# Estimates from a network trained on simulations (not calculations)

| Compound | Symmetry | Method | Compression modulus [GPa] |
|---|---|---|---|
| Sr2HfTiN4 | P2/m | ML-r2SCAN meta-GGA | 165 |